Surrogate-model predictions

ML-predicted r2SCAN predicts that interstitial Co (Co(i)) diffusion in SeZn (neutral) has a migration barrier of 0.27 eV. ML-predicted HSE06 predicts that the La–O complex (La(Hf)–O(i)) in monoclinic HfO2 has a binding energy (positive if they attract) (between neutral defects) of 1.09 eV. ML-estimated HSE06 predicts that Al on Ga's site next to B on Zn's site in InGaZnO4 [P2/m] (an ordered alloy) has a binding energy (positive if they attract) (Al_Ga(0) + B_Zn(+1) → Al_Ga–B_Zn(+1)) of 0.03 eV. estimated r2SCAN gives Va(Si)-mediated Hf(Si) diffusion in Si (+1 charge state) a migration barrier of 2.32 eV.